Estimates for ideal, clean interfaces

With ML-r2SCAN+rVV10, we obtain for a film of Pnma LaRhO3(001) on Fm-3m Ba2MgWO6(110) a work of separation of 1.11 J/m². Calculations on a film of Pm-3m TmTl(111) on Pm-3m LuMg(100) with ML-r2SCAN+rVV10 yield a work of separation of 2.24 J/m².